crystal	symmetry	method	result
Y2Ag2SeS3	Cm, monoclinic	ML-r2SCAN	optical permittivity ε_opt 7.06
nickel tungstate	P2_1/c, monoclinic	ML-HSE06	optical permittivity ε_opt 5.60
Hg2CrVO7	Cm, monoclinic	ML-r2SCAN+U and HSE06	optical permittivity ε_opt 4.52
Ge3Se7	Cc, monoclinic	ML-r2SCAN	r2SCAN-calculated ε_inf 6.16